Estimates, from a fitted model

Columns: ML-estimated modulus of rigidity [GPa]; ML-estimated α_L [10⁻⁶/K]
CsInO2 is 26 13.9
Y3CoSi4V is 71 10.3
PrOs2.31Si0.69C is 90 7.2
Nd2NiS4 (P42/ncm, no. 138) is 38 13.9
NiYO2 is 53 9.3
Mg3Al2Ge3O12 is 90 6.7
ordered NdSb0.5As1.5 is 37 12.8
Nb0.95P0.05O2 is 80 4.7